Surrogate-model predictions

## Pm-3m Pd3Sn(111) on R-3 ZnSnF6(01-12)
estimated r2SCAN+rVV10 results
remark: this method failed a lab check: work of separation
work of separation: 0.39 J/m²

## tetragonal Cs2HgO2(101)/trigonal MgCl2(0001)
estimated r2SCAN+rVV10 results
work of separation: 0.13 J/m²

## polar orthorhombic ZrO2(110)/rhombohedral RbSmO2(10-14)
estimated r2SCAN+rVV10 results
work of separation: 1.66 J/m²

## Pt3Sn(111) on ThO2(110) (fluorite structure)
estimated r2SCAN+rVV10 results
remark: this method failed a lab check: a work of adhesion's change between two substrates
work of separation: 1.13 J/m²